Surrogate-model predictions

estimated r2SCAN+rVV10 run on Nb₃Al₂C(100)/ZrRu(100) stack finished: work of separation W_sep = 5.2 J/m2
estimated r2SCAN+rVV10 run on NdCd(111)/PdCoO₂(0001) stack finished: work of separation W_sep = 4.4 J/m2
estimated r2SCAN+rVV10 run on In(101)/trigonal Pr₂O₃(0001) stack (remark: this method failed a lab check: work of separation) finished: work of separation W_sep = 0.8 J/m2
estimated r2SCAN+rVV10 run on Re(101̄0)/NdSb(100) stack finished: work of separation W_sep = 2.6 J/m2